Properties predicted by machine learning for possibly hypothetical materials (not simulated directly)

We ran ML-r²SCAN on ScHfN2 (P4/mmm) and found that its density of states at the Fermi level is 0.20 per eV per atom. When YV2Sn2 (I4/mmm) is calculated with ML-r²SCAN, the transport spin polarization is 4 %. We ran ML-r²SCAN on La3Y9Cu6Ni2Se4 (P-3m1) and found that its interband part of Im ε(ω) at a photon energy of 0.75 eV is 44. When GdPdSb (F-43m) is calculated with ML-r²SCAN, the separation between the lowest conduction band and the next one of the same spin is 0.6 eV. When Fm-3m Pd(100) on R-3 MgTiO3(0001) is calculated with ML-r²SCAN+rVV10 with HSE06 band edges (remark: this method failed a lab check), the Schottky barrier height for holes is 3.3 eV. When Y2Zr2O5Te2 (P-3) is calculated with ML-r²SCAN shifted to the HSE06 gap + SOC, the direct absorption onset at α = 1 μm⁻¹ is 2.2 eV. We ran ML-HSE06 on NaCu3F7(1-11) surface (P1) (from the bulk band edges) and found that its EA is 4.7 eV. We ran ML-r²SCAN on Ca2Zr4Al5AgAu12 (P3m1) and found that its CIELAB lightness is 78. When BaSr5Te6 (C2/m) is calculated with ML-r²SCAN+rVV10 shifted to the HSE06 gap, the estimated absorption onset energy minus bandgap is 0.74 eV. We ran ML-r²SCAN on Ba3CaPb12 (Pmm2) and found that its maximum plasma frequency is 4.8 eV. When Rh4GeAl3 (R3) is calculated with ML-r²SCAN, the modulus of elasticity in tension is 195 GPa. We ran ML-r²SCAN+rVV10 on C12H36Cl2P4Mo (I-42m) and found that its separation between the lowest conduction band and the next one of the same spin is 0.1 eV. When NaY(NH2)4 (P21/c) is calculated with ML-r²SCAN+rVV10, the estimated band gap volume deformation potential is -2.7 eV. We ran ML-r²SCAN on PuIr2 (Immm) and found that its magnetic moment per atom is 1.15 μB per atom. When Sr6Bi2O11 (P1) is calculated with ML-r²SCAN, the formation energy with SOC is -2.3 eV per atom. When NaB2O4 (I-42d) is calculated with ML-r²SCAN and HSE06, the optical polarizability is 5.9 Å³ per formula unit.